| Formula | Symmetry | System | Functional | Result |
|---|---|---|---|---|
| Sr3(BO3)2 (strontium orthoborate) | R-3c | - | ML-DFT-r2SCAN | isotope-pure κ_ph at T = 300 K, averaged over directions (BTE, r2SCAN) 1.40 W/(m·K) |
| LiIn2F6 | P42nm | for T = 300 K | ML-r2SCAN+U | lattice thermal conductivity κ_l in the absence of isotopic disorder 1.71 W/(m·K) |
| K4MgP14 | P1 | - | ML-r2SCAN+rVV10 | isotope-pure κ_ph at T = 300 K, averaged over directions (BTE, r2SCAN) 0.35 W/(m·K) |
| Ge2TeS3 | P21/c | - | ML-r2SCAN+D4 | isotope-pure κ_ph at T = 300 K, averaged over directions (BTE, r2SCAN) 1.44 W/(m·K) |
| Cs2HgSn3S8 | P212121 | temperature: 300 | ML-r2SCAN+rVV10 | isotope-pure κ_ph at T = 300 K, averaged over directions (BTE, r2SCAN) 0.38 W/(m·K) |
| Fe2Ga2S5 | P63/mmc | at 300 K | ML-DFT-r2SCAN | lattice thermal conductivity κ_l in the absence of isotopic disorder 5.2 W/(m·K) |
| NaSnO(PO4) | C2/c | for T = 300 K | ML-DFT-r2SCAN | lattice thermal conductivity κ_l in the absence of isotopic disorder 2.46 W/(m·K) |
| Sr3Ca2O5 | P-3m1 | temperature: 300 | ML-DFT-r2SCAN | isotope-pure κ_ph at T = 300 K, averaged over directions (BTE, r2SCAN) 6.5 W/(m·K) |
| Ba5(VO4)3Br | Aem2 | at 300 K | ML-DFT-r2SCAN | lattice thermal conductivity κ_l in the absence of isotopic disorder 0.80 W/(m·K) |
| Mg2SrZnSe4 | C2/m | - | ML-DFT-r2SCAN | isotope-pure κ_ph at T = 300 K, averaged over directions (BTE, r2SCAN) 1.92 W/(m·K) |
| Tb2MgHfO6 | P21/c | temperature: 300 | ML-DFT-r2SCAN | isotope-pure κ_ph at T = 300 K, averaged over directions (BTE, r2SCAN) 3.8 W/(m·K) |
| Bi2MgNb2O9 | P1 | - | ML-DFT-r2SCAN | isotope-pure κ_ph at T = 300 K, averaged over directions (BTE, r2SCAN) 1.68 W/(m·K) |
| CeOCl2 | P63/mmc | - | ML-r2SCAN+rVV10 | isotope-pure κ_ph at T = 300 K, averaged over directions (BTE, r2SCAN) 4.4 W/(m·K) |
| MnZrO3 | R-3 | - | ML-r2SCAN+rVV10 | isotope-pure κ_ph at T = 300 K, averaged over directions (BTE, r2SCAN) 6.3 W/(m·K) |
| Mg3Al2Se6 | R3 | - | ML-r2SCAN+rVV10 | isotope-pure κ_ph at T = 300 K, averaged over directions (BTE, r2SCAN) 4.9 W/(m·K) |
| ZnIn2SnP4 | I-42m | - | ML-r2SCAN+rVV10 | isotope-pure κ_ph at T = 300 K, averaged over directions (BTE, r2SCAN) 42 W/(m·K) |